crystal  method  unrelaxed work of separation [J/m²]
1L WSi2N4/NbC(100)  ML-r2SCAN+rVV10  0.43
1L SnSe2/ZrSiSe  ML-r2SCAN+rVV10  0.25
1L MoS2/V(110)  ML-r2SCAN+rVV10  2.55
1L ZrSe2/TiC(100)  ML-r2SCAN+rVV10  0.54
1L HfSe2/Ta2Se  ML-r2SCAN+rVV10  0.38
1L HfSe2/CoSi2(111)  ML-r2SCAN+rVV10  0.53
1L ZrNCl/RhTe2  ML-r2SCAN+rVV10  0.22
1L PdSe2/TiS2  ML-r2SCAN+rVV10  0.28
1L SnS/Ti(10-10)  ML-r2SCAN+rVV10  4.80
1L BiOI/Tl(10-10)  ML-r2SCAN+rVV10  0.32
1L PtTe2/Mo(111)  ML-r2SCAN+rVV10  2.62
monolayer SnSe on Cu(110)  ML-r2SCAN+rVV10  1.56
1L GaTe/TaN(100)  ML-r2SCAN+rVV10  1.34
1L ZrSe2/Re(10-10)  ML-r2SCAN+rVV10  1.93
monolayer BiOBr on Rh(110)  ML-r2SCAN+rVV10  0.84
1L ZrS2/NbSe2  ML-r2SCAN+rVV10  0.25